Approximate values: calculated results with some random noise added.

Turning to Mn migration by the vacancy mechanism in Ir (Fm-3m, fcc, on Ir's site, paired with a vacancy of Ir), the approximate r2SCAN single-vacancy formation energy amounts to about 1.9 eV.
In approximate r2SCAN, the relative energy (Si-site substitution in the 6th Si0.25Ge0.75 atomic layer vs. main interfacial site) associated with Sn_Ge or Sn_Si at the Ge/Si0.25Ge0.75(001) heterointerface (2D concentration of 1.59×10¹⁴ atoms per cm²) (remark: the alloy is an ordered stand-in) is about 0.02 eV.
The approximate HSE06 with spin–orbit coupling result for the energy change on segregation from the bulk of aluminum replacing silicon at site 1 (surrounded by 2 Ge and 2 Si) in atomic layer 3 of sample 3 of an amorphous Ti0.50(Si,Ge)0.50 contact on Si0.5Ge0.5 is about -0.45 eV.
At the approximate HSE06 level, the metastable E_CBM - E(3+/2+) for a N–F defect pair (N_O–F_O) in anatase (TiO2) is about 1.06 eV.
As for a Li–Be defect pair (Li_i–Be_Ga) in beta-Ga2O3, the pair binding energy (neutral defects, > 0 is attractive) with approximate HSE06 comes out at 3.83 eV.
The approximate r²SCAN (Ansatz, on a learned potential's structure, mesh ang: 45) prediction for the segregation energy per point defect of a Σ27(115) grain boundary in Cu with S for its roomy atom, in a 2-fold cell is -0.54 eV.
The entry for a Zn–Ge defect pair (Zn_Ga–Ge_Ga) in β-Ga2O3 records the approximate PBE0 pair binding energy ((Ge_Ga-Zn_Ga)^{•} formed from Ge_Ga^{•} + Zn_Ga^{×}, > 0 is attractive) as about 0.25 eV.
For a H–Be defect pair (H_i–Be_Al) in zinc-blende AlAs (remark: Be_Al–H_i(-2) is lower with its parts further apart), the metastable E_CBM - E(1−/2−) expected from approximate HSE06 is about 1.69 eV.
Question: For a Cd–Ca defect pair (Cd_Ga–Ca_Ga) in wurtzite GaN, what is the E_CBM - E(0/1−) in approximate HSE06? Answer: about 3.1 eV.
Approximate r2SCAN metastable E(3+/2+) - E_VBM for an O–F defect pair (O_N–F_N) in wurtzite GaN: about 1.84 eV.
